Predictions of a model fitted to DFT for real and hypothetical materials.

[ML-hybrid DFT (HSE06)] non-crystalline Al0.91Ti0.05Mg0.04O0.87N0.43 (remark: a learned potential made the glass): estimated band gap including tail states = 3.5 eV
[ML-r2SCAN+rVV10] ZrO2(111) (baddeleyite structure)/Bi(0001) interface (remark: this method failed a lab check): W_sep = 0.3 J/m^2
[ML-HSE06 + spin-orbit coupling] CdSe0.1875Te0.8125/Hg0.5Mg0.5S0.25Te0.75 on InSb(110) (remark: this method failed a lab check): VBO (first layer − the second layer) = 0.0 eV
[ML-DFT (r2SCAN)] Sn3AgCo30Y4 (space group R-3m): plasma frequency ω_p = 2.9 eV
[ML-r2SCAN+rVV10 with HSE06 band edges] Nb3Au(111) (Pm-3n)/RuSi(110) (P213) (remark: this method failed a lab check): n-type barrier height = 0.4 eV
[ML-r2SCAN with HSE06 band edges] Sc2O2S (space group P63/mmc), H_i, in the growth environment that most promotes this defect (remark: further charges may be stable): defect formation energy at mid-gap = 2.0 eV
[ML-DFT (LDA)] V4CdN3(10-14) surface (space group P63/mmc): WF = 4.0 eV
[ML-DFT (r2SCAN)] Ag10Ga3Ra3F22 (space group P1) (remark: without LO-TO splitting): ω_max(Γ) = 515 cm-1
[ML-r2SCAN+rVV10 with HSE06 band edges] NiSb2(101) (Pnnm)/Ag2ZnSiS4(010) (Pc) (remark: this method failed a lab check): n-type barrier height = 1.6 eV
[ML-r2SCAN and r2SCAN+rVV10] LuAsS4 (space group P21/c): static dielectric constant κ = 9
[ML-r2SCAN+rVV10 with HSE06 band edges] LiI(100) (Fm-3m)/Sr2B2O5(101) (P21/c), fit 3: VBO (film − the substrate) = 1.4 eV
[ML-hybrid DFT (HSE06)] Ba2K2O3(001) surface (space group C2/m), from the bulk band edges: ionization energy = 2.3 eV
[ML-DFT (r2SCAN)] a-SiO2/a-HfO2 interface with Ba–U oxide interlayer (cation ratio 50:50) (remark: a learned potential made the glass; this method failed a lab check; the HfO2 is largely crystalline): ΔV_th = -0.60 V
[ML-DFT (r2SCAN)] Y4N (space group Cmce), (221) surface: WF = 3.2 eV
[ML-DFT-PBEsol] Bi6Al2O (space group Fm-3m), (311) surface: WF = 4.1 eV
[ML-DFT (r2SCAN)] Nb3V13Ir22Pd2 (space group C2/m): elastic shear modulus = 141 GPa
[ML-r2SCAN+rVV10] non-crystalline TiO2-B2O3-La2O3 (molar ratio 75.8:15.5:8.7) (remark: a learned potential made the glass): formation energy relative to the pure elements = -3.2 eV/atom
[ML-DFT (r2SCAN)] Nb2Ca3Ge2 (space group Immm): intrinsic resistivity at 300 K = 60 μΩ-cm
[ML-DFT (r2SCAN)] Be7C2N2 (space group Pmma): K_0 = 207 GPa
[ML-r2SCAN+rVV10] non-crystalline TiO2-ZnO-Nb2O5 (molar ratio 69.2:22.7:8.1) (remark: a learned potential made the glass): Young's modulus = 111 GPa
[ML-hybrid DFT (HSE06)] VNaOF4 (space group P21/c): estimated electronic band gap = 5.3 eV
[ML-r2SCAN+rVV10 with HSE06 band edges] VSe2/1L-ZrSe2 junction (remark: this method failed a lab check): n-type barrier height = 0.4 eV
[ML-DFT (r2SCAN)] U4Hf2Te3(10-10) surface (space group P63mc): surface energy per unit area = 0.8 J/m^2
[ML-hybrid DFT (HSE06)] Ca(BF4)(PF6) (space group P-62m): estimated electronic band gap = 9.8 eV